Surrogate-model predictions

* monoclinic HfO2 [P21/c], As on Hf's site next to F on O's site: ML-predicted HSE06 charge-neutral pair binding energy 3.04 eV
* 3C-SiC [F-43m], Be_Si-Te_C pair: surrogate HSE06 binding energy with pair and constituents neutral 6.1 eV
* wurtzite AlN, complex of a Mn_Al substitution and an O_i interstitial: surrogate HSE06 binding energy of the +1 complex 0.66 eV
* α-quartz SiO2, Sn occupying one Si site next to As at a site normally held by O: ML-predicted HSE06 energy released by the reaction As_O(+2) + Sn_Si(0) → As_O–Sn_Si(+2) 1.83 eV
* α-Al2O3, Fe on Al's site next to interstitial Cu: ML-predicted HSE06 complex binding energy for total charge +2 0.39 eV
* monoclinic Ga2O3, interstitial Co as a nearest neighbour of Hf at a site normally held by Ga: estimated HSE06 pair binding energy at total charge +3 -0.94 eV
* HfZrO4 [Pc], scandium at a hafnium site paired with interstitial oxygen, an ordered alloy: surrogate HSE06 binding energy, neutral complex from neutral partners 0.67 eV